Surrogate-model predictions

We ran ML-estimated HSE06 on P on Hf's site next to interstitial Cu in monoclinic HfO2 (space group P21/c) (remark: shallow levels aren't counted) and found that its transition level above valence band (0/-2) is 4.61 eV.

We ran ML-HSE06 on Co_i-C_N in wurtzite aluminum nitride (remark: shallow levels aren't counted) and found that its transition level above valence band (0/-1) is 5.3 eV.

We ran ML-r2SCAN on B_i migration in wurtzite zinc oxide (space group P63mc) (1- charge state) and found that its migration barrier is 1.29 eV.

When V_O-Se_O in monoclinic gallium oxide is calculated with estimated HSE06, the binding energy (positive if they attract) (Fermi level at mid-gap) is 0.65 eV.

We ran ML-estimated HSE06 on Sn_Mo-Ca_Mo in 2H-molybdenum disulfide (space group P63/mmc) and found that its binding energy (positive if they attract) (Ca_Mo(-1) + Sn_Mo(-1) → Ca_Mo–Sn_Mo(-2)) is 0.5 eV.

When F_O-C_O in cubic yttrium oxide is calculated with estimated HSE06 (remark: shallow levels aren't counted), the transition level above valence band (+3/+2) is 2.66 eV.

We ran estimated HSE06 on Te_Ge-Ta_Ge in diamond-cubic germanium (remark: shallow levels aren't counted) and found that its transition level above valence band (+3/+2) is 0.33 eV.

When S_C-Cd_C in cubic diamond (carbon) is calculated with estimated HSE06, the binding energy (positive if they attract) (Cd_C(-1) + S_C(+2) → Cd_C–S_C(+1)) is 3.9 eV.

We ran estimated HSE06 on N_i-Zn_Ga in monoclinic IGZO (space group P2/m) (an ordered alloy) (remark: shallow levels aren't counted) and found that its transition level above valence band (-1/-2) is 2.9 eV.

When Na at an interstitial site paired with vanadium substituting for Si in 4H-silicon carbide (space group P63mc) is calculated with ML-predicted HSE06 (remark: shallow levels aren't counted), the transition level above valence band (+1/0) is 1.43 eV.

We ran estimated HSE06 on Na_i-N_i in bixbyite indium oxide (space group Ia-3) and found that its binding energy (positive if they attract) (between neutral defects) is 1.21 eV.

When Cr migration by the interstitial mechanism in GaAs (space group F-43m) (zinc-blende, charge 0) is calculated with ML-r2SCAN, the migration barrier is 0.5 eV.

We ran surrogate HSE06 on Ga on Hf's site next to interstitial H in HfSiO4 (space group I41/amd) (remark: shallow levels aren't counted) and found that its transition level above valence band (+1/0) is 0.18 eV.

We ran surrogate HSE06 on Sn_Ga-Mo_Ga in wurtzite gallium nitride (remark: shallow levels aren't counted) and found that its transition level above valence band (+4/+3) is 0.29 eV.

We ran ML-predicted HSE06 on In_Zr-Hf_Zr in m-zirconia and found that its binding energy (positive if they attract) (Hf_Zr(0) + In_Zr(-1) → Hf_Zr–In_Zr(-1)) is 0.01 eV.

When Ga_Si-Ag_Si in α-quartz silica (space group P3221) is calculated with ML-predicted HSE06 (remark: shallow levels aren't counted), the transition level above valence band (-2/-3) is 4.31 eV.